Neural-network predictions for materials that may not exist.

When AgSiO<sub>4</sub> [C2/c] is calculated with ML-r2SCAN and HSE06, the high-frequency dielectric constant ε<sub>∞</sub> is 4.50. When BaPdF<sub>4</sub> [I4/mcm] is calculated with ML-HSE06, the high-frequency dielectric constant ε<sub>∞</sub> is 2.41. We ran ML-r²SCAN on La<sub>2</sub>HfN<sub>2</sub>O<sub>2</sub> [I4/mmm] and found that its high-frequency dielectric constant ε<sub>∞</sub> is 6.87. We ran ML-r²SCAN on Tl<sub>3</sub>As<sub>11</sub> [Pbcn] and found that its r2SCAN electronic dielectric constant is 13.2. We ran ML-r2SCAN and r2SCAN+rVV10 on Ac2TeH2Se [R-3m] and found that its high-frequency dielectric constant ε<sub>∞</sub> is 6.58. We ran ML-r²SCAN on Ra<sub>5</sub>Ta<sub>4</sub>O<sub>15</sub> [P-3m1] and found that its r2SCAN electronic dielectric constant is 4.38. When H<sub>18</sub>C<sub>23</sub>N<sub>3</sub>O<sub>6</sub>F<sub>3</sub> [Pmn2<sub>1</sub>] is calculated with ML-HSE06, the high-frequency dielectric constant ε<sub>∞</sub> is 2.70. We ran ML-HSE06 on Ga6SnIO13F3 [Cm] and found that its high-frequency dielectric constant ε<sub>∞</sub> is 3.62. We ran ML-r²SCAN on SnC6P2H18Cl4 [P21/c] and found that its r2SCAN electronic dielectric constant is 2.95. When ordered ZnS<sub>0.5</sub>Se<sub>0.5</sub> [R3m] is calculated with ML-r2SCAN and r2SCAN+rVV10, the high-frequency dielectric constant ε<sub>∞</sub> is 5.93. When Ga<sub>2</sub>InAsSe<sub>3</sub> [Cm] is calculated with ML-HSE06, the high-frequency dielectric constant ε<sub>∞</sub> is 7.60. We ran ML-HSE06 on Ba2Mg2SF12 [P-1] and found that its high-frequency dielectric constant ε<sub>∞</sub> is 2.21. When Mg<sub>4</sub>Si<sub>7</sub>Ge<sub>3</sub>O<sub>24</sub> [P2<sub>1</sub>] is calculated with ML-r²SCAN, the high-frequency dielectric constant ε<sub>∞</sub> is 2.57. We ran ML-r²SCAN on LiAlF<sub>4</sub> (lithium tetrafluoroaluminate) [P2<sub>1</sub>/c] and found that its r2SCAN electronic dielectric constant is 1.95. When Ba7Re4O13 [P21/c] is calculated with ML-r2SCAN+U and HSE06, the high-frequency dielectric constant ε<sub>∞</sub> is 4.94. We ran ML-r²SCAN on Y<sub>2</sub>AgCuO<sub>4</sub> [P-6m2] and found that its high-frequency dielectric constant ε<sub>∞</sub> is 4.55. When ZrNbO<sub>4</sub> [P-42<sub>1</sub>m] is calculated with ML-r²SCAN, the high-frequency dielectric constant ε<sub>∞</sub> is 6.53. When Mo(PO4)H [C2/m] is calculated with ML-HSE06, the high-frequency dielectric constant ε<sub>∞</sub> is 3.51. We ran ML-r²SCAN on cubic antiperovskite trisodium oxybromide and found that its r2SCAN electronic dielectric constant is 2.92. We ran ML-r²SCAN on Mg<sub>2</sub>VO<sub>3</sub>(AsO<sub>4</sub>) [Cm] and found that its high-frequency dielectric constant ε<sub>∞</sub> is 3.37. When MoWO4 [I41md] is calculated with ML-HSE06, the high-frequency dielectric constant ε<sub>∞</sub> is 8.9. When La<sub>2</sub>Ta<sub>9</sub>NO<sub>24</sub> [Cm] is calculated with ML-r²SCAN, the r2SCAN electronic dielectric constant is 5.03. When BeIn<sub>2</sub>SiS<sub>4</sub> [P2/c] is calculated with ML-r²SCAN, the high-frequency dielectric constant ε<sub>∞</sub> is 7.26. We ran ML-r2SCAN+U and HSE06 on TeBaMnN4 [Pnma] and found that its high-frequency dielectric constant ε<sub>∞</sub> is 6.37. We ran ML-r²SCAN on Li<sub>3</sub>(SeO<sub>4</sub>)F [P-1] and found that its high-frequency dielectric constant ε<sub>∞</sub> is 2.37. We ran ML-HSE06 on Zr(S2O4)2·2H2O [C2/c] and found that its high-frequency dielectric constant ε<sub>∞</sub> is 2.84. We ran ML-HSE06 on SnFe2(As2O7)2 [P-1] and found that its high-frequency dielectric constant ε<sub>∞</sub> is 3.38. When K<sub>4</sub>LaY<sub>3</sub>Zr<sub>4</sub>O<sub>16</sub> [I23] is calculated with ML-r²SCAN, the high-frequency dielectric constant ε<sub>∞</sub> is 3.66. We ran ML-HSE06 on KNaYTaO5 [P21] and found that its high-frequency dielectric constant ε<sub>∞</sub> is 3.13. When AgTa(PO<sub>4</sub>)<sub>2</sub> [C2/m] is calculated with ML-r²SCAN, the r2SCAN electronic dielectric constant is 3.09. When Ca10In6Sn3P6O41 [I41/amd] is calculated with ML-r²SCAN, the r2SCAN electronic dielectric constant is 3.27. When Ra<sub>3</sub>MnCoO<sub>7</sub> [P2/c] is calculated with ML-r2SCANh, the high-frequency dielectric constant ε<sub>∞</sub> is 4.58.